Estimates, from a fitted model

For each compound: ML-estimated formation enthalpy [eV/atom]; ML-estimated melting point [K]; ML-estimated mean atomic volume [Å^3]
Ti2Nb17 -0.04 2342 18.0
NiH₆SO₇ -1.24 672 8.6
Na₈SnSe₆ -1.12 1080 26
Cu₂Mo₃O₈ -1.66 1439 10.9
Cs₃BiO₃ -1.52 941 27
rhombohedral Tl₆WO₆ [R-3, #148] -1.19 794 20
KBa1.25La0.75 0.00 812 57
Sr2Be2Hg2WO8 -2.37 1358 13.9
Li11Tl6Cl29 -1.43 564 23
Ni2TiO4 -2.13 2041 10.3
orthorhombic PbI₄ [Pbca, #61] -0.32 512 44
TbH₃ -0.63 1385 9.8
hexagonal ZrSb [P6₃/mmc, #194] -0.90 1992 24
PrCoSbO -1.72 1645 18.8
Fe1.66Nd0.34O3 [R-3c] -2.09 1759 10.9
Co₂NbHg -0.06 1458 14.4
Ni₃Au 0.00 1484 12.4
Gd₅Al₄ -0.46 1374 25
Li₃WN₃ -0.76 1247 11.5
Dy₂Lu -0.09 1671 31
GaAgCl4 [P21/c] -1.16 454 27
Ce₂Al -0.31 1031 28
NaAg 0.01 626 23
PSiSe -0.44 965 23